{"compound": "triclinic AuSeO₄·5H₂O", "space_group": "P1̄, triclinic", "system": "(001) surface plane, from the bulk band edges", "method": "ML-r2SCAN+rVV10", "ionization potential [eV]": 6.53}